# Machine-learning estimates for possibly hypothetical materials (not calculations)

junction between Zn0.4375Cd0.5625Se and In0.0625Al0.9375As grown on InP(001) by ML-HSE06+SOC (remark: this method failed a lab check) -> barrier height for electrons going from the first layer to the second layer 0.59 eV
junction between In0.375Ga0.625P and In0.3125Al0.25Ga0.4375P grown on GaAs(001) by ML-HSE06+SOC (remark: this method failed a lab check) -> barrier height for electrons going from the first layer to the second layer -0.02 eV
junction between zinc telluride and Hg0.5Cd0.5Se0.0625Te0.9375 grown on CdTe(001) by ML-HSE06+SOC (remark: this method failed a lab check) -> barrier height for electrons going from the first layer to the second layer -1.01 eV
junction between Si0.65625Ge0.34375 and InAs0.4375P0.5625 grown on InP(110) by ML-HSE06+SOC (remark: this method failed a lab check) -> barrier height for electrons going from the first layer to the second layer 0.17 eV
junction between In0.6875Ga0.3125As and MgS0.5625Te0.4375 grown on In0.75Al0.25As(001) by ML-HSE06+SOC (remark: this method failed a lab check) -> barrier height for electrons going from the first layer to the second layer 1.47 eV
CdS0.75Te0.25/In0.5625Ga0.4375As0.5Sb0.5 on MgSe(110) by ML-HSE06+SOC (remark: this method failed a lab check) -> barrier height for electrons going from the first layer to the second layer 0.18 eV
junction between GaAs0.75Sb0.25 and In0.125Ga0.875As grown on GaAs(001) by ML-HSE06+SOC (remark: this method failed a lab check) -> barrier height for electrons going from the first layer to the second layer -0.18 eV
In0.1875Al0.625Ga0.1875N/In0.0625Al0.9375N on GaN(0001) by ML-HSE06+SOC (remark: this method failed a lab check) -> barrier height for electrons going from the first layer to the second layer 0.86 eV